Machine-learning estimates (not calculations):

[ML-r2SCAN] Mg7Te6WO22 (P1): electronic permittivity by r2SCAN = 3.7
[ML-r2SCAN] Be3Au/amorphous Al2O3 (remark: a learned potential made the glass; this method failed a lab check): effective work function = 3.8 eV
[ML-r2SCAN with hybrid band edges] amorphous Al0.7Sb0.3O1.8–GaN interface (remark: a learned potential made the glass; this method failed a lab check): electron barrier = 1.0 eV
[ML-HSE06] Ra6Bi2O11 (radium bismuth oxide) (I-4): estimated band gap = 2.4 eV
[ML-r2SCAN with HSE06 band edges] HfNi2Si2 on AlGaN2(0001) (remark: this method failed a lab check): electron barrier = 1.0 eV
[ML-r2SCAN+rVV10] NiAl(110) contact to single-layer MoSi2N4: unrelaxed work of separation = 0.3 J/m²
[ML-r2SCAN+rVV10 with HSE06 band edges] Ba2PCl(0001) (R-3m) deposited on CaMoO4(001) (I41/a): valence offset (film less substrate) = 4.1 eV
[ML-r2SCAN+U] Sr2MgMoO6 (strontium magnesium molybdate) (P21/m), temperature: 300 K: isotopically pure lattice thermal conductivity = 2.7 W/(m K)
[ML-r2SCAN+U] ZrNi4OF11 (Pbcn), temperature: 300 K: isotopically pure lattice thermal conductivity = 4 W/(m K)
[ML-r2SCAN] Mg-Zn-Cd-Pd compound Mg18Zn17Cd3Pd2 (C222), (010) face: surface energy = 0.8 J/m2
[ML-r2SCAN with hybrid band edges] amorphous Sc2Si2O7 on Ga2AsP (remark: a learned potential made the glass; this method failed a lab check): electron barrier = 2.4 eV
[ML-r2SCAN with HSE06 band edges] MgAl2O4 (magnesium aluminate) (P1), Fe substitutional on Mg (FeMg) (remark: further charges may be stable): transition level above valence band (0/-1) = 6.0 eV
[ML-r2SCAN] NiSi on an AlN(0001) substrate: interface energy = 2.2 J/m²
[ML-r2SCAN] LaCoSb (lanthanum cobalt antimonide) (Pnma): plasma frequency = 1.4 eV
[ML-HSE06+SOC] AlAs/Al0.4375In0.5625As heterostructure on a (110) Ge substrate (remark: this method failed a lab check): electron barrier from the first layer into the second = -0.1 eV
[ML-r2SCAN+rVV10] Al2Zn5Ga2S11 (P1): mean lattice thermal conductivity with one isotope of each element at 300 K by the Boltzmann equation in r2SCAN = 11 W/(m K)